Approximate values from a learned model

When the LaYO3/YScO3 heterojunction on BiIn0.5Y0.5O3(001) is calculated with an ML model of a dielectric-dependent hybrid with spin–orbit coupling (remark: this method failed a lab check), the valence band offset (first layer relative to the second layer) is -0.2 eV.